| Crystal | Method | Mass density [g/cc] |
|---|---|---|
| amorphous Si39Ta36Y25 oxide | an ML model of a learned potential | 4.97 |
| amorphous Sr33Ta27Al24Si16 oxide | an ML model of a learned potential | 4.88 |
| amorphous Si11As7Se58Te24 | an ML model of a learned potential | 4.27 |
| amorphous aluminum silicon strontium titanium oxide (Si/(Al+Si+Sr+Ti) = 0.36, Sr/(Al+Si+Sr+Ti) = 0.16, Ti/(Al+Si+Sr+Ti) = 0.07) | an ML model of a learned potential | 2.90 |
| a-Te-As-Sb (22 at.% As and 14 at.% Sb, balance Te) | an ML model of a learned potential | 5.76 |
| amorphous Ge21Si20Sb6Se30Te23 | an ML model of a learned potential | 4.28 |
| amorphous aluminum silicon yttrium oxide (Si/(Al+Si+Y) = 0.38, Y/(Al+Si+Y) = 0.15) | an ML model of a learned potential | 2.98 |
| amorphous silicon yttrium lanthanum oxide (Si₀.₇₆Y₀.₁₆La₀.₀₈O₁.₈₈) | an ML model of a learned potential | 2.99 |
| a-SiScON (28.5 at.% Si, 8 at.% Sc, 52 at.% O and 11.4 at.% N) | an ML model of a learned potential | 2.66 |
| amorphous As25Ge9Si5S43Se18 | an ML model of a learned potential | 3.06 |
| a-SiTiYScON (26.2 at.% Si, 3.1 at.% Ti, 2.8 at.% Y, 2.8 at.% Sc, 61.2 at.% O and 3.9 at.% N) | an ML model of a learned potential | 2.63 |
| amorphous Sc28La28Se27Ti17 oxynitride with 20% N | an ML model of a learned potential | 4.82 |
| a-Se-Si-Sb (14 at.% Si and 5 at.% Sb, balance Se) | an ML model of a learned potential | 3.83 |
| a-Te-Se-Si (39 at.% Se and 7 at.% Si, balance Te) | an ML model of a learned potential | 4.95 |
| amorphous As20Ge30S50 | an ML model of a learned potential | 3.29 |
| amorphous Ge21Te79 | an ML model of a learned potential | 5.38 |
| amorphous As21Ge20Te40Se19 | an ML model of a learned potential | 4.90 |
| a-Se-Ge-Sb-S (20 at.% Ge, 19 at.% Sb and 6 at.% S, balance Se) | an ML model of a learned potential | 4.58 |
| amorphous As45Al32Sc13Mg10 oxynitride with 32% N | an ML model of a learned potential | 3.79 |
| amorphous As15Si30Te55 | an ML model of a learned potential | 4.39 |
| a-Se-As-Sb (13 at.% As and 12 at.% Sb, balance Se) | an ML model of a learned potential | 4.53 |
| amorphous silicon aluminum scandium oxide (Si₀.₈₅Al₀.₀₈Sc₀.₀₇O₁.₉₂₅) | an ML model of a learned potential | 2.27 |
| a-Se-As-Te-Ge (34 at.% As, 15 at.% Te and 9 at.% Ge, balance Se) | an ML model of a learned potential | 4.46 |
| amorphous Si61Rb39 oxynitride with 40% N | an ML model of a learned potential | 3.37 |